Surrogate-model predictions for known or invented materials:

We ran ML-r²SCAN on Bi₂MoO₅ in #29 and found that its formation enthalpy is -1.62 eV/atom.
When the KTaₓSb₁₋ₓO₃ (x = 0.25)/BaₓSr₁₋ₓTiO₃ (x = 0.5) heterojunction grown on La₀.₅Y₀.₅Al₀.₂₅Sc₀.₇₅O₃(001) is calculated with an ML model of a dielectric-dependent hybrid+SOC (remark: this method failed a lab check), the CBM of the second layer relative to the first layer is 0.97 eV.
When the point defect Mg(Sc) in GaO₆Sc₃ in #148 (defect formation energy minimized over growth conditions) is calculated with ML-r2SCAN with HSE06 band edges (remark: further charges may be stable), the formation energy with the Fermi level at midgap is -0.13 eV.
When Sb(0001) on Al-ended AlB2(0001) (aluminium diboride structure) is calculated with ML-r2SCAN+rVV10 (remark: this method failed a lab check), the ideal work of separation is 0.59 J m⁻².